{"compound": "BaYZnRuO6", "space_group": "I-4", "method": "ML-r²SCAN", "highest spin moment in any atom-centred sphere [μ_B]": 1.52}
{"compound": "CrMoHf", "space_group": "No. 74", "method": "ML-r²SCAN", "highest spin moment in any atom-centred sphere [μ_B]": 1.90}